Please note that all values here are machine-learned estimates of the indicated method's results, not actual calculations or measurements. Some random noise has been added.

With ML-predicted r2SCAN+rVV10, the film-substrate work of separation (including relaxation, with the impurity remaining on the surface where it is more stable) for Pt3Sn(111)/V-ended aluminium diboride-type VB2(0001) with 6.0e14 atoms/cm² of S between film and substrate (remark: this method has passed no lab check, and failed one on pairs that react) is about 1.59 J/m2.
With ML-predicted HSE06, the sequential binding energy (energy with which the preformed neutral cluster holds one further neutral interstitial) for a vacancy with four Ga on neighbouring lattice sites in silicon after capturing an extra Cl atom between lattice sites is about 5.70 eV.
For vanadium at an interstitial site next to Si substituting for As in InGaAs2, the binding energy (drop in energy from two distant neutral defects to one neutral pair) at the ML-predicted HSE06 level of theory is 1.69 eV.
What does ML-predicted HSE06 give for the total association energy (energy released when the vacancy and all dopants come together, all species neutral) of the dopant-decorated vacancy Bi3V in silicon? about 5.27 eV.
